ML estimates for known or invented materials:

| formula | space group | case | method | remark | result |
|---|---|---|---|---|---|
| Mg14MnVO16 | Pmmm | - | ML-r²SCAN+U | - | me* 0.37 m_e |
| Fe2Al2C3(100) slab | P-42_1m, #113 | - | ML-DFT (r2SCAN) | - | surface energy γ 1.84 J/m^2 |
| Cu2Ba2TeSF2 | P4mm, #99 | - | ML-hybrid DFT (HSE06) | - | electronic dielectric constant 5.15 |
| MnCdK2Cl6 | Fm-3m, #225 | - | ML-r²SCAN+U+rVV10 | - | me* 0.38 m_e |
| Zr2NiO5(130) slab | Cmcm, #63 | from the bulk band edges | ML-hybrid DFT (HSE06) | - | valence band maximum below the vacuum level 6.74 eV |
| Cs2ZrW3O12 | C2 | - | ML-r²SCAN+rVV10 | - | hole effective mass mp* 4.0 m_e |
| PrMg (100)/Li3TaO4 (010) contact | - | - | ML-r²SCAN+rVV10 with HSE06 band edges | this method failed a lab check; 4f levels left out | barrier height ΦBn 0.85 eV |
| CsMnCl3 | R-3m | - | ML-r²SCAN+U+rVV10 and HSE06 | - | electronic dielectric constant 2.93 |
| FeS | P4_2/m, #84 | Br substitutional on S | ML-DD-RSH-CAM | further charges may be stable | trap level Et − Ev (+1/0) 1.82 eV |
| C14H14B2N2NiO8Te4 | P-1 | - | ML-hybrid DFT (HSE06) | - | estimated E_gap 1.89 eV |
| Pm-3m AuZn(100) on P4/mmm TiAlN2(001) [rock salt (100)] | - | - | ML-r²SCAN+rVV10 | this method failed a lab check | work of separation 2.22 J/m^2 |
| Na3Mg2Si12Ru12Pb | I422 | (210) surface | ML-DFT (r2SCAN) | - | surface energy γ 1.51 J/m^2 |
| Ca3BSe3P | P6_3/mmc, #194 | N substitutional on P, in the growth limit that most favours this defect | ML-r²SCAN with HSE06 band edges | further charges may be stable | defect formation enthalpy with the Fermi energy at midgap 2.37 eV |
| Ni4TiSi2(210) slab | P4_2/mnm, #136 | - | ML-RPBE | - | ΔE_ads(OH) at the RPBE level -0.95 eV |
| Na2AlO4H4Cl | P4/nmm, #129 | - | ML-hybrid DFT (HSE06) | - | estimated E_gap 6.33 eV |
| Mn(O2)(SO4)·7H2O | P-1 | - | ML-r²SCAN+U | - | heat of formation -1.23 eV per atom |
| amorphous La–Lu–Hf–Al–O (14 at.% La, 14 at.% Lu, 5.8 at.% Hf, 5 at.% Al and 61.2 at.% O) | - | - | ML-r²SCAN+rVV10 | a learned potential made the glass | dens. 7.46 g cm⁻³ |
| Ba3As2O8 (01-15) with a Ti6Ge5 (010) overlayer, lattice match 2 | - | - | ML-r²SCAN+rVV10 | this method failed a lab check | work of separation 1.42 J/m^2 |
| GaBa | Fm-3m | (110) surface | ML-DFT (r2SCAN) | - | surface energy γ 0.41 J/m^2 |
| Ru2Ag3Ge | P63/mmc | - | ML-DFT (r2SCAN) | - | heat of formation 0.14 eV per atom |
| junction between AlAs and Al0.5625Ga0.4375As0.9375P0.0625, pseudomorphic on GaAs(110) | - | - | ML-HSE06 with spin–orbit coupling | this method failed a lab check | VBO (AlAs relative to Al0.5625Ga0.4375As0.9375P0.0625) -0.23 eV |
| CaNb2Ru3 | P4/mmm | - | ML-DFT (r2SCAN) | - | ħω_p 2.97 eV |
| Sb (0001) on top of LaOCl (001) | - | - | ML-r²SCAN+rVV10 | this method failed a lab check | work of separation 0.23 J/m^2 |
| junction between K0.5Na0.5Ta0.25Nb0.75O3 and SrTi0.75Hf0.25O3, pseudomorphic on CaZrO3(001) | - | - | an ML model of a dielectric-dependent hybrid with spin–orbit coupling | this method failed a lab check | VBO (K0.5Na0.5Ta0.25Nb0.75O3 relative to SrHf0.25Ti0.75O3) 0.05 eV |